Approximate values: calculated results with some random noise added.

The approximate r2SCAN Q$_{d}$ for migration of the Si$_\text{Nb}$–Vac$_\text{Nb}$ pair in bcc Nb is about 3.20 eV.
With approximate HSE06 + SOC, the energy change on segregation from the bulk for substitutional In on Si site 2 (1 Ti, 3 Ge and 1 Si neighbors) in plane 1 of the amorphous Ti$_{0.33}$(Si,Ge)0.67/Si$_{0.5}$Ge$_{0.5}$ interface (sample 3) is -1.4 eV.
For the conduction band lineup (SnSe$_{2}$ measured from HfNBr) of the SnSe$_{2}$/HfNBr vdW heterojunction, approximate r²SCAN+rVV10 with HSE06 band edges yields -1.3 eV.
We report the approximate r2SCAN binding energy E$_{b}$ ((Y$_\text{Al}$–Vac$_\text{O}$)[2+] from Y$_\text{Al}$[0] + Vac$_\text{O}$[2+], positive = bound) for Y on Al's site next to a vacancy of O in alpha-Al2O3 (R-3c) as 0.79 eV.
Using approximate r²SCAN+rVV10 with HSE06 band edges, we find that the conduction band lineup (PbTiO$_{3}$ measured from InSb) for P4mm PbTiO3(100) on F-43m InSb(110) is about 0.98 eV.
The binding energy E$_{b}$ ((Mg$_\text{Al}$–Vac$_\text{Al}$)[0] from Mg$_\text{Al}$[1-] + Vac$_\text{Al}$[1+], positive = bound) for a complex of Al-site Mg and an Al vacancy defect in wurtzite AlN (P6$_{3}$mc) (remark: Mg_Al–v_Al can rearrange into a lower defect; v_Al can rearrange into a lower defect), according to approximate r2SCAN, is 0.37 eV.
The highest TS energy among impurity hops obtained with approximate r2SCAN for migration of the Al$_\text{Ag}$–Vac$_\text{Ag}$ pair in fcc Ag is about 0.52 eV.
The entry for Sn replacing Ga or In at the interface of In$_{0.25}$Ga$_{0.75}$As grown on GaAs(001) (1.56×10¹⁴ per cm²) records the approximate r2SCAN energy to transfer the dopant from the In$_{0.25}$Ga$_{0.75}$As interior to the interface as about 0.14 eV.
If approximate r²SCAN+rVV10 with HSE06 band edges is used for the GaSe/Bi$_{2}$Te$_{2}$S vdW heterojunction, the resulting conduction band lineup (GaSe measured from Bi$_{2}$Te$_{2}$S) is 1.6 eV.
